Machine-learning estimates, not calculations

monoclinic HfO2, Ta_Hf-Ti_Hf complex by estimated HSE06 -> binding energy for Ta_Hf(+1) + Ti_Hf(+1) → Ta_Hf–Ti_Hf(+2) -0.12 eV